Estimated by a model fitted to DFT

Calculations on Fd$\bar{3}$m Si (110)/F$\bar{4}$3m ZnTe (110) with ML-estimated r2SCAN+rVV10 yield a work of separation of 1.2 J/m2.
With ML-estimated r2SCAN+rVV10, we obtain for Pm$\bar{3}$m Fe$_{4}$N (110)/P4$_{2}$/mnm RuO$_{2}$ (110) a work of separation of 3.8 J/m2.
Calculations on an Au (111)/CaWO$_{4}$ (001) stack with ML-estimated r2SCAN+rVV10 (remark: this method failed a lab check: a work of adhesion's change between two substrates) yield a work of separation of 0.4 J/m2.
With ML-estimated r2SCAN+rVV10, we obtain for F$\bar{4}$3m GaP (110)/P2$_{1}$/c LaTaO$_{4}$ (100) a work of separation of 0.9 J/m2.
Calculations on Im$\bar{3}$m Mo (110)/P6/mmm HfB$_{2}$ (0001) with ML-estimated r2SCAN+rVV10 yield a work of separation of 5.4 J/m2.
With ML-estimated r2SCAN+rVV10, we obtain for Im$\bar{3}$m Li (111)/Pm$\bar{3}$m ScAl$_{3}$ (111) a work of separation of 1.5 J/m2.
With ML-estimated r2SCAN+rVV10, we obtain for Cmcm ZrSi(001) on Fm-3m MgSe(100) (remark: this method failed a lab check: work of separation) a work of separation of 0.9 J/m2.
With ML-estimated r2SCAN+rVV10, we obtain for a Pt (111)/Ru-terminated RuSi (111) stack (remark: this method has passed no lab check, and failed one on pairs that react) a work of separation of 3.8 J/m2.
Calculations on Fm-3m Rb2S(110) on Pm-3m KMgF3(110) with ML-estimated r2SCAN+rVV10 yield a work of separation of 0.6 J/m2.
With ML-estimated r2SCAN+rVV10, we obtain for R$\bar{3}$m CuRhO$_{2}$ (10$\bar{1}$1)/P4$_{2}$/mnm MgF$_{2}$ (100) a work of separation of 1.1 J/m2.
Calculations on R$\bar{3}$m Bi$_{3}$Se$_{4}$ (0001)/P6$_{3}$/mmc CuS (0001) with ML-estimated r2SCAN+rVV10 yield a work of separation of 0.6 J/m2.
With ML-estimated r2SCAN+rVV10, we obtain for P6$_{3}$mc CdS (0001)B/F$\bar{4}$3m GaAs (111)A a work of separation of 1.7 J/m2.
Calculations on P6$_{3}$22 Ni$_{3}$N (10$\bar{1}$1)/Fdd2 Y$_{3}$Ge$_{5}$ (011) with ML-estimated r2SCAN+rVV10 yield a work of separation of 3.2 J/m2.
With ML-estimated r2SCAN+rVV10, we obtain for I4/mmm BaO$_{2}$ (001)/Pnnm InS (100) a work of separation of 0.4 J/m2.
With ML-estimated r2SCAN+rVV10, we obtain for P$\bar{3}$m1 Ta$_{2}$C (10$\bar{1}$0)/Fm$\bar{3}$m CdO (100) (remark: this method failed a lab check: work of separation) a work of separation of 3.4 J/m2.
Calculations on P6/mmm NbAu$_{2}$ (10$\bar{1}$0)/I$\bar{4}$2d CuBSe$_{2}$ (103) with ML-estimated r2SCAN+rVV10 (remark: this method failed a lab check: work of separation) yield a work of separation of 2.5 J/m2.